Machine-learning estimates, not calculations

gallium(III) nitride, complex of Ta incorporated on the Ga sublattice and F incorporated on the N sublattice (TaGa–FN) | surrogate HSE06 (remark: shallow levels aren't counted) | charge-state transition level (0/1+) referenced to the VBM: 2.82 eV
rhombohedral LAO [R3̄c], complex of C in an interstitial position and C incorporated on the La sublattice (Cᵢ–C_{La}) | surrogate HSE06 (remark: shallow levels aren't counted) | charge-state transition level (2-/1-) referenced to the VBM: 4.07 eV
monoclinic hafnia [P2₁/c], complex of Cu in an interstitial position and an O-site vacancy (Cuᵢ–V_{O}) | surrogate HSE06 (remark: shallow levels aren't counted) | charge-state transition level (1+/3+) referenced to the VBM: 3.16 eV
HfZrO4 [Pc], Be on Zr's site next to Y on Zr's site, an ordered alloy | ML-predicted HSE06 (remark: shallow levels aren't counted) | charge-state transition level (0/1+) referenced to the VBM: 0.8 eV
monoclinic gallium(III) oxide, complex of a native O interstitial and a Ga-site vacancy (Oᵢ–V_{Ga}) | ML-estimated HSE06 (remark: shallow levels aren't counted) | charge-state transition level (3-/2-) referenced to the VBM: 2.91 eV
IGZO [P2/m], complex of Na incorporated on the In sublattice and Ag incorporated on the Ga sublattice (NaIn–AgGa), alloy with ordered site occupancy | ML-estimated HSE06 (remark: shallow levels aren't counted) | charge-state transition level (1-/0) referenced to the VBM: 0.73 eV
zircon-type hafnium orthosilicate, complex of C in an interstitial position and Na incorporated on the Si sublattice (Cᵢ–Na_{Si}) | estimated HSE06 (remark: shallow levels aren't counted) | charge-state transition level (1+/3+) referenced to the VBM: 1.88 eV
4H-silicon carbide, complex of Te incorporated on the Si sublattice and Be incorporated on the Si sublattice (TeSi–BeSi) | estimated HSE06 (remark: shallow levels aren't counted) | charge-state transition level (2-/0) referenced to the VBM: 3.03 eV
silicon, complex of vanadium in an interstitial position and a substitutional Zn atom | ML-HSE06 (remark: shallow levels aren't counted) | charge-state transition level (0/1+) referenced to the VBM: 0.44 eV
2H-WSe2 [P63/mmc], Ga on W's site next to a vacancy of W | estimated HSE06 (remark: shallow levels aren't counted) | charge-state transition level (3-/2-) referenced to the VBM: 0.95 eV
cubic yttria [Ia3̄], complex of Zr incorporated on the Y sublattice and Sn incorporated on the Y sublattice (ZrY–SnY) | ML-HSE06 (remark: shallow levels aren't counted) | charge-state transition level (2-/1-) referenced to the VBM: 5.22 eV
aluminum nitride, complex of Si incorporated on the Al sublattice and C incorporated on the Al sublattice (SiAl–CAl) | estimated HSE06 (remark: shallow levels aren't counted) | charge-state transition level (1-/0) referenced to the VBM: 4.52 eV
rutile titania [P4₂/mnm], complex of Zn incorporated on the Ti sublattice and Al incorporated on the Ti sublattice (ZnTi–AlTi) | ML-predicted HSE06 (remark: shallow levels aren't counted) | charge-state transition level (0/1+) referenced to the VBM: 0.37 eV
bromellite (beryllia), complex of Na in an interstitial position and As incorporated on the Be sublattice (Naᵢ–As_{Be}) | ML-HSE06 (remark: shallow levels aren't counted) | charge-state transition level (4-/2-) referenced to the VBM: 9.37 eV
zinc(II) oxide, complex of P incorporated on the O sublattice and Br incorporated on the O sublattice (PO–BrO) | estimated HSE06 (remark: shallow levels aren't counted) | charge-state transition level (1+/2+) referenced to the VBM: 0.69 eV
monoclinic ZrO2 [P21/c], Hf on Zr's site next to In on Zr's site | ML-predicted HSE06 (remark: shallow levels aren't counted) | charge-state transition level (1-/0) referenced to the VBM: 0.57 eV
alpha-calcium fluoride, complex of Co in an interstitial position and Cl in an interstitial position (Coᵢ–Clᵢ) | ML-HSE06 (remark: shallow levels aren't counted) | charge-state transition level (0/1+) referenced to the VBM: 4.49 eV
bixbyite In2O3 [Ia-3], S on O's site next to Zr on In's site | estimated HSE06 (remark: shallow levels aren't counted) | charge-state transition level (1+/3+) referenced to the VBM: 1.26 eV
indium(III) phosphide, complex of Re incorporated on the In sublattice and F incorporated on the P sublattice (ReIn–FP) | ML-predicted HSE06 (remark: shallow levels aren't counted) | charge-state transition level (0/1+) referenced to the VBM: 0.96 eV
alpha-quartz silicon dioxide [P3₂21], complex of Se incorporated on the O sublattice and C incorporated on the Si sublattice (SeO–CSi) | ML-predicted HSE06 (remark: shallow levels aren't counted) | charge-state transition level (0/1+) referenced to the VBM: 1.94 eV
C [Fd-3m], Be on C's site next to Be on C's site | ML-predicted HSE06 (remark: shallow levels aren't counted) | charge-state transition level (0/1+) referenced to the VBM: 0.2 eV
cadmium telluride, complex of Y incorporated on the Cd sublattice and Hf incorporated on the Cd sublattice (YCd–HfCd) | estimated HSE06 (remark: shallow levels aren't counted) | charge-state transition level (1+/3+) referenced to the VBM: 1.2 eV
gallium(III) arsenide, complex of Cu incorporated on the Ga sublattice and Ca incorporated on the Ga sublattice (CuGa–CaGa) | surrogate HSE06 (remark: shallow levels aren't counted) | charge-state transition level (2-/1-) referenced to the VBM: 0.45 eV
tetragonal stannous oxide, complex of vanadium in an interstitial position and Si incorporated on the O sublattice | ML-HSE06 (remark: shallow levels aren't counted) | charge-state transition level (2+/3+) referenced to the VBM: 0.46 eV
β-silicon nitride [P6₃/m], complex of Zr incorporated on the Si sublattice and Hf incorporated on the Si sublattice (ZrSi–HfSi) | ML-estimated HSE06 (remark: shallow levels aren't counted) | charge-state transition level (1-/0) referenced to the VBM: 4.07 eV
cubic scandia, complex of Sn incorporated on the Sc sublattice and Mg incorporated on the Sc sublattice (SnSc–MgSc) | ML-estimated HSE06 (remark: shallow levels aren't counted) | charge-state transition level (0/1+) referenced to the VBM: 0.51 eV
aluminum arsenide, complex of an As-site vacancy and Sn incorporated on the Al sublattice (VAs–SnAl) | estimated HSE06 (remark: shallow levels aren't counted) | charge-state transition level (1-/0) referenced to the VBM: 1.7 eV
MgO [Fm-3m], Se on O's site next to interstitial vanadium (V, which isn't a vacancy) | surrogate HSE06 (remark: shallow levels aren't counted) | charge-state transition level (0/1+) referenced to the VBM: 5.51 eV
h-boron nitride, complex of C incorporated on the B sublattice and Ba incorporated on the B sublattice (CB–BaB) | surrogate HSE06 (remark: shallow levels aren't counted) | charge-state transition level (0/1+) referenced to the VBM: 1.55 eV
hexagonal lanthana [P3̄m1], complex of Mn in an interstitial position and Li in an interstitial position (Mnᵢ–Liᵢ) | estimated HSE06 (remark: shallow levels aren't counted) | charge-state transition level (0/1+) referenced to the VBM: 4.15 eV
rutile GeO2 [P42/mnm], Mo on Ge's site next to interstitial Li | ML-HSE06 (remark: shallow levels aren't counted) | charge-state transition level (2+/3+) referenced to the VBM: 1.93 eV
sinoite (disilicon dinitride oxide), complex of Zn incorporated on the Si sublattice and Sr incorporated on the Si sublattice (ZnSi–SrSi) | surrogate HSE06 (remark: shallow levels aren't counted) | charge-state transition level (0/1+) referenced to the VBM: 0.68 eV